At the ML-DFT-r2SCAN level, a dilute Ru impurity in Hf (space group P6_3/mmc) shows a heat of solution from its element of 0.5 eV.